Predictions of a model fitted to DFT for real and hypothetical materials

Ga2CoAg (space group P4/mmm) by ML-DFT-r2SCAN → plasmonic figure of merit −ε′/ε″ at 633 nm 0.15